Values estimated by a neural network for materials that may not exist (not simulated directly)

ML-r2SCAN with HSE06 band edges run on film of ZrGa on Ge(111) (remark: this method failed a lab check) finished: Φ_Bn = 0.50 eV
ML-r2SCAN with HSE06 band edges run on TiOs on Si(110) (remark: this method failed a lab check) finished: Φ_Bn = 0.37 eV
ML-r2SCAN with HSE06 band edges run on film of HfMo2 on CdSe(10-10) (remark: this method failed a lab check) finished: Φ_Bn = -0.21 eV
ML-r2SCAN with HSE06 band edges run on film of Ti2N on InGaP2(001) (remark: this method failed a lab check) finished: Φ_Bn = 0.79 eV